Surrogate-model predictions

Calculations on Ba(110) on AlF$_3$(11$\bar{2}$0) (rhombohedral trifluoride type) with ML-r2SCAN+rVV10 (remark: this method failed a lab check: a work of adhesion's change between two substrates) yield a W$_{sep}$ of 0.61 J m⁻².

With ML-r2SCAN+rVV10, we obtain for orthorhombic NdGaO$_3$(110) covered by trigonal SiO$_2$(10$\bar{1}$0) a W$_{sep}$ of 3.17 J m⁻².

Calculations on orthorhombic Ag$_2$BaSnS$_4$(001) covered by tetragonal InBi(001) with ML-r2SCAN+rVV10 (remark: this method failed a lab check: work of separation) yield a W$_{sep}$ of 0.47 J m⁻².

With ML-r2SCAN+rVV10, we obtain for Co(0001) on NiSi(111) (MnP structure) (remark: this method has passed no lab check, and failed one on pairs that react) a W$_{sep}$ of 3.86 J m⁻².

With ML-r2SCAN+rVV10, we obtain for tetragonal Pd$_4$Se(001) covered by CsCl-type NdHg(100) a W$_{sep}$ of 4.1 J m⁻².

Calculations on orthorhombic Nb$_2$B$_3$(010) covered by rock-salt NdTe(100) with ML-r2SCAN+rVV10 yield a W$_{sep}$ of 2.15 J m⁻².

Calculations on hcp Os(0001) covered by C15 NdPt$_2$(110) with ML-r2SCAN+rVV10 yield a W$_{sep}$ of 3.87 J m⁻².

With ML-r2SCAN+rVV10, we obtain for cubic Si(110) covered by hexagonal Cd(10$\bar{1}$0) (remark: this method failed a lab check: work of separation) a W$_{sep}$ of 1.6 J m⁻².